Machine-learning estimates for real and hypothetical materials.

LiCuVF7 (C2/c) by ML-PBEsol+U -> total (electronic + ionic) dielectric constant 7.9